Machine-learning estimates

ML-DD-RSH-CAM run on Cu2MgSnS4 (I-42m), P on S's site (remark: further charges may be stable) finished: trap depth Ec − Et (0/−) = 0.88 eV
ML-HSE06 run on Li3S4Ta (P-43m), Ta_Li (remark: further charges may be stable) finished: trap depth Ec − Et (0/−) = 0.33 eV
ML-r2SCAN+rVV10 with HSE06 band edges run on Hf2S6Ti (C2/m), Al_Hf (remark: further charges may be stable) finished: trap depth Ec − Et (0/−) = 1.23 eV
ML-r2SCAN with HSE06 band edges run on MgS4Tl2 (Pnma), S_Tl (remark: further charges may be stable) finished: trap depth Ec − Et (0/−) = 0.59 eV
ML-HSE06 run on Al2Ba3F12 (Pnnm), O_F (remark: further charges may be stable) finished: trap depth Ec − Et (0/−) = 6.04 eV
ML-DD-RSH-CAM run on Al4As6S18 (C2), C_S (remark: further charges may be stable) finished: trap depth Ec − Et (0/−) = 1.27 eV
ML-HSE06 run on Be7CdSe8 (R-3), Li_Be (remark: further charges may be stable) finished: trap depth Ec − Et (0/−) = 3.06 eV
ML-HSE06 run on MgCuP (Pnma), V on Mg's site (remark: further charges may be stable) finished: trap depth Ec − Et (0/−) = 0.01 eV
ML-HSE06 run on BBaF2GaS3 (P63/m), S_F (remark: further charges may be stable) finished: trap depth Ec − Et (0/−) = 2.73 eV
ML-HSE06 run on BeNb2SSe3Si (Cm), Va_Nb (remark: further charges may be stable) finished: trap depth Ec − Et (0/−) = 0.53 eV
ML-r2SCAN with HSE06 band edges run on GaI3O9 (P63), Sn_Ga (remark: further charges may be stable) finished: trap depth Ec − Et (0/−) = 1.19 eV
ML-r2SCAN+rVV10 with HSE06 band edges run on Se3Sr (P-421m), As_Se (remark: further charges may be stable) finished: trap depth Ec − Et (0/−) = 1.02 eV
ML-r2SCAN with HSE06 band edges run on AlB4Na3O9 (P21/m), N_O (remark: further charges may be stable) finished: trap depth Ec − Et (0/−) = 3.95 eV
ML-HSE06 run on CSi (P3m1), vanadium-on-silicon substitution (remark: further charges may be stable) finished: trap depth Ec − Et (0/−) = 0.65 eV
ML-r2SCAN with HSE06 band edges run on Th2Se5 (Pbcn), As on Se's site (remark: further charges may be stable) finished: trap depth Ec − Et (0/−) = 1.36 eV
ML-HSE06 run on As5Co5Ta4 (I-4), O_As (remark: further charges may be stable) finished: trap depth Ec − Et (0/−) = 0.75 eV
ML-r2SCAN with HSE06 band edges run on H2O5Y2 (Cm), N_O (remark: further charges may be stable) finished: trap depth Ec − Et (0/−) = 3.18 eV
ML-r2SCAN with HSE06 band edges run on Ga4SiO8 (C2/m), B on O's site (remark: further charges may be stable) finished: trap depth Ec − Et (0/−) = 1.35 eV
ML-r2SCAN with HSE06 band edges run on AsMg2P3Ti2 (C2), Ge_P (remark: further charges may be stable) finished: trap depth Ec − Et (0/−) = 0.82 eV
ML-HSE06 run on AsAuS (Pca21), N_S (remark: further charges may be stable) finished: trap depth Ec − Et (0/−) = 0.53 eV
ML-HSE06 run on BiScSe3 (R3m), Mn_Sc (remark: further charges may be stable) finished: trap depth Ec − Et (0/−) = 1.36 eV
ML-r2SCAN+rVV10 with HSE06 band edges run on S2Si (Ibam), Pd_Si (remark: further charges may be stable) finished: trap depth Ec − Et (0/−) = 2.23 eV
ML-r2SCAN+rVV10 with HSE06 band edges run on GaP (P63mc), C_P (remark: further charges may be stable) finished: trap depth Ec − Et (0/−) = 2.14 eV
ML-HSE06 run on F2HK (I4/mcm), S_F (remark: further charges may be stable) finished: trap depth Ec − Et (0/−) = 4.23 eV
ML-HSE06 run on BiSb7Te12 (C2/m), Sn_Bi (remark: further charges may be stable) finished: trap depth Ec − Et (0/−) = 0.45 eV
ML-r2SCAN with HSE06 band edges run on Sr2InTaO6 (C2/m), Co on Ta's site (remark: further charges may be stable) finished: trap depth Ec − Et (0/−) = 4.25 eV
ML-r2SCAN with HSE06 band edges run on Ag2CdS4Si (Pmn21), Va_Ag (remark: further charges may be stable) finished: trap depth Ec − Et (0/−) = 2.06 eV
ML-HSE06 run on Be2Cd2SSe3 (Pnma), Va_Be (remark: further charges may be stable) finished: trap depth Ec − Et (0/−) = 1.92 eV
ML-r2SCAN+rVV10 with HSE06 band edges run on CdBeTe2 (I-42d), Co on Cd's site (remark: further charges may be stable) finished: trap depth Ec − Et (0/−) = 1.13 eV
ML-HSE06 run on zincblende InN, N_i (remark: further charges may be stable) finished: trap depth Ec − Et (0/−) = 0.01 eV
ML-HSE06 run on Hf4Lu2O11 (C2/c), Ge_Hf (remark: further charges may be stable) finished: trap depth Ec − Et (0/−) = 1.71 eV
ML-r2SCAN with HSE06 band edges run on Li3BN2 (P21/c), Be on B's site (remark: further charges may be stable) finished: trap depth Ec − Et (0/−) = 3.70 eV